Properties predicted by machine learning for known or invented materials.

ML-r²SCAN+rVV10 predicts that BiAgTl<sub>2</sub>Br<sub>6</sub> in P2<sub>1</sub>/c has a formation energy of -0.81 eV per atom.

ML-DFT-r2SCAN predicts that Te-Ge-As glass (39 at.% Ge and 10 at.% As, balance Te) (remark: a learned potential made the glass) has a static dielectric constant of 26.8.

ML-r²SCAN+rVV10 predicts that monolayer arsenene on Re(10-10) has a unrelaxed work of separation of 3.56 J/m².

ML-r²SCAN+U gives a (0 0 1)-oriented Cu<sub>2</sub>CaO<sub>3</sub> surface in Pmma a surface energy of 0.80 J/m².

ML-DFT-r2SCAN predicts that Mn<sub>7</sub>Zr<sub>6</sub> in C2/m has a predicted band gap of 0.00 eV.

ML-r²SCAN, quasi-harmonic to first order predicts that V<sub>4</sub>Ca<sub>4</sub>Na<sub>4</sub>RbO<sub>16</sub>F in I-4 has a mean linear thermal expansion at 300 K by r2SCAN of 17.1 10⁻⁶/K.

ML-r²SCAN+U gives Co<sub>4</sub>NbTiO<sub>2</sub>F<sub>12</sub> in P2<sub>1</sub> a bulk modulus of 92 GPa.

ML-DFT-r2SCAN predicts that a neutral Pt vacancy in La2MnPtS6 in P21/c (Pt-rich) has a formation energy of 2.45 eV.

ML-r²SCAN+rVV10 with HSE06 band edges gives monolayer SnSe on Ni(100) (remark: this method failed a lab check) an electron barrier of 0.52 eV.

ML-r²SCAN+rVV10 predicts that Bi<sub>2</sub>ZnMgBa in P3m1 has a predicted band gap of 0.10 eV.

ML-r²SCAN+U gives Cr<sub>4</sub>CoCdO<sub>8</sub> in F-43m a shear modulus of 66 GPa.

ML-r²SCAN+rVV10 predicts that bilayer LaCl<sub>3</sub> (space group 151) (remark: this method failed a lab check) has a work of separation of 0.312 J/m².

ML-DFT-r2SCAN gives the (101) surface of Ba2BiZrO6 in P-1 a work function of 3.37 eV.

ML-r²SCAN+rVV10 predicts that the β′-NbRu(101)/trigonal SnSe<sub>2</sub>(0001) interface (remark: this method failed a lab check) has a work of separation of 2.77 J/m².

ML-DFT-r2SCAN predicts that ZnPdCoHf in I-4m2 has a formation energy of -0.46 eV per atom.

ML-HSE06+SOC gives an In<sub>0.5</sub>Ga<sub>0.5</sub>As<sub>0.9375</sub>Sb<sub>0.0625</sub>/In<sub>0.875</sub>Ga<sub>0.125</sub>As<sub>0.3125</sub>P<sub>0.6875</sub> heterostructure on InAs(110) (remark: this method failed a lab check) a hole barrier from the first layer into the second of 0.31 eV.